Estimated by a model fitted to DFT

Compound  Space group  Case  Theory  Remark  Result
Al2O3  C2/m  Ni migration by the interstitial mechanism, θ-phase, charge +1  ML-predicted r2SCAN  -  migration barrier 0.18 eV
monoclinic HfO2  P21/c  complex of Lu at the Hf position and the Mn interstitial  ML-predicted HSE06  shallow levels aren't counted  charge-state transition level (3+/2+) referenced to the VBM 1.69 eV
4H-SiC  -  Co interstitial migration, q=+3  ML-estimated HSE06  -  migration barrier 3.23 eV
SiO2  P3221  F migration by the interstitial mechanism, α-quartz, charge +1  surrogate r2SCAN  -  migration barrier 1.14 eV
m-ZrO2  -  complex of In at the Zr position and P at the O position  surrogate HSE06  -  pair binding energy (> 0 is attractive) for In_Zr′ + P_O••• -> (In_Zr-P_O)•• 1.44 eV